# A fitted model's guesses for real and hypothetical materials

Calculations on a neutral Zn vacancy in Ni3ZnGa3 (Ia-3d) (Zn-rich) with ML-DFT (r2SCAN) yield a defect formation energy of 1.24 eV.
With an ML model of a dielectric-dependent hybrid + spin-orbit coupling, we obtain for the interface of β-Al0.75Ga1.25O3 with β-Al1.25In0.5Ga0.25O3, pseudomorphic on β-Al1.25In0.5Ga0.25O3(010) (remark: this method failed a lab check) a conduction band offset of the second layer with respect to the first layer of -0.35 eV.
With ML-DFT (r2SCAN), we obtain for BiZrSbO6 (P-31c, No. 163) a ΔH_f of -2.18 eV per atom.
Calculations on Rb2KScAs2 (Ibam, No. 72) with ML-r²SCAN+rVV10 yield an electron band mass of 0.64 m₀.